Output of a DFT surrogate (not simulated directly)

- monolayer WSe2 on Cu(110): ML-r2SCAN+rVV10 work per unit area to rigidly separate the interface 0.9 J/m^2
- 1L ZrS3 on an Au(111) electrode: ML-r2SCAN+rVV10 work per unit area to rigidly separate the interface 0.5 J/m^2
- monolayer GaS on Ru(0001): ML-r2SCAN+rVV10 work per unit area to rigidly separate the interface 1.2 J/m^2
- 1L SnSe on an Au(100) electrode: ML-r2SCAN+rVV10 work per unit area to rigidly separate the interface 1.0 J/m^2
- 1L α-In2Se3 (octahedral In down) on a TiN(110) electrode: ML-r2SCAN+rVV10 work per unit area to rigidly separate the interface 3.1 J/m^2
- monolayer MoS2 on Mo(110): ML-r2SCAN+rVV10 work per unit area to rigidly separate the interface 1.9 J/m^2
- 1L SnS on a ZrC(100) electrode: ML-r2SCAN+rVV10 work per unit area to rigidly separate the interface 0.9 J/m^2
- 1L GaSe on a VTe2 electrode: ML-r2SCAN+rVV10 work per unit area to rigidly separate the interface 0.3 J/m^2
- 1L Bi2Se3 on a Ti2CCl2 electrode: ML-r2SCAN+rVV10 work per unit area to rigidly separate the interface 0.2 J/m^2
- 1L BiOBr on a TiS2 electrode: ML-r2SCAN+rVV10 work per unit area to rigidly separate the interface 0.2 J/m^2
- 1L ZrNCl on a Sn(100) electrode: ML-r2SCAN+rVV10 work per unit area to rigidly separate the interface 0.3 J/m^2
- 1L ZrS3 on a HfN(100) electrode: ML-r2SCAN+rVV10 work per unit area to rigidly separate the interface 3.6 J/m^2
- monolayer Bi2Te3 on 1T-TaS2: ML-r2SCAN+rVV10 work per unit area to rigidly separate the interface 0.3 J/m^2
- 1L ZrS3 on a graphite electrode: ML-r2SCAN+rVV10 work per unit area to rigidly separate the interface 0.3 J/m^2
- 1L GeS on an Os(0001) electrode: ML-r2SCAN+rVV10 work per unit area to rigidly separate the interface 2.4 J/m^2
- 1L InSe on a Mo(111) electrode: ML-r2SCAN+rVV10 work per unit area to rigidly separate the interface 4.2 J/m^2
- 1L GeSe on a Mo(100) electrode: ML-r2SCAN+rVV10 work per unit area to rigidly separate the interface 5.0 J/m^2
- 1L SnS2 on a Co(0001) electrode: ML-r2SCAN+rVV10 work per unit area to rigidly separate the interface 3.6 J/m^2
- 1L BiOCl on a NiTe2 electrode: ML-r2SCAN+rVV10 work per unit area to rigidly separate the interface 0.2 J/m^2
- 1L SnSe2 on a V(110) electrode: ML-r2SCAN+rVV10 work per unit area to rigidly separate the interface 6.9 J/m^2
- 1L ZrS3 on a Ca2N electrode: ML-r2SCAN+rVV10 work per unit area to rigidly separate the interface 3.2 J/m^2
- 1L MoSi2N4 on a Bi(01-12) electrode: ML-r2SCAN+rVV10 work per unit area to rigidly separate the interface 0.3 J/m^2
- monolayer ZrS3 on ZrSiTe: ML-r2SCAN+rVV10 work per unit area to rigidly separate the interface 0.3 J/m^2
- monolayer BiOBr on Cd(10-10): ML-r2SCAN+rVV10 work per unit area to rigidly separate the interface 0.3 J/m^2